Ge35Sb8Te38Se19 glass
functional: ML-r²SCAN+D3
remark: a learned potential made the glass
energy of formation: -0.02 eV per atom

amorphous As79Mg21 oxynitride with 12% N
functional: ML-r2SCAN
remark: a learned potential made the glass
energy of formation: -1.87 eV per atom

Si0.97Sc0.03O1.3N0.457 glass
functional: ML-r2SCAN
remark: a learned potential made the glass
energy of formation: -2.35 eV per atom

(SiO2)0.675(Ta2O5)0.179(Al2O3)0.146 glass
functional: ML-r2SCAN
remark: a learned potential made the glass
energy of formation: -2.95 eV per atom